A fitted model's guesses for possibly hypothetical materials (not calculations)

[ML-r²SCAN+rVV10] triclinic C10H20CuN2O4 [P1], (10-2) face: E_vac − E_VBM = 5.0 eV
[ML-r²SCAN] orthorhombic K3Au5In [Imma]: formation energy = -0.4 eV atom⁻¹
[ML-r²SCAN] LiCo4InSe8 [F-43m]: formation energy = -0.5 eV atom⁻¹
[ML-r²SCAN+rVV10 with HSE06 band edges] monoclinic HfSe3(10-1)/cubic InAs(110) interface: hole barrier from HfSe3 into InAs = 0.3 eV
[ML-r²SCAN+rVV10] Ag2HgP8 [Pmc21], temperature: 300: directionally averaged lattice thermal conductivity κl at 300 K for a monoisotopic composition (Peierls–Boltzmann equation, r2SCAN) = 0.8 W/(m·K)
[ML-r²SCAN+rVV10] Cd(0001)/Ti2N(111) (anti-rutile structure) stack (remark: this method failed a lab check): W_sep = 1.7 J m⁻²
[ML-r²SCAN] trigonal MgPdF6 [P-31c], T/K = 300: phonon thermal conductivity of the isotopically pure crystal = 8 W/(m·K)
[ML-r²SCAN] hexagonal AmZn3As3 [P6_3/mmc], (0001) face: E_surf = 0.5 J m⁻²
[ML-r²SCAN] tetragonal BaRuZnGa2 [P4/mmm]: predicted band-gap energy = 0.0 eV
[ML-r²SCAN] solid solution of boron in nickel at a temperature of 600 K: free energy of solute segregation to grain boundaries = -1.6 eV
[an ML model of the study of adsorption in HSE06 (starting from r²SCAN's structures)] tetragonal Al3Zn2Fe24Cu3C4 [P-4m2], (112) face: HSE06 adsorption energy of O = -0.9 eV
[ML-r²SCAN] triclinic CsHS2O7 [P-1]: effective mass of electrons = 0.6 m_e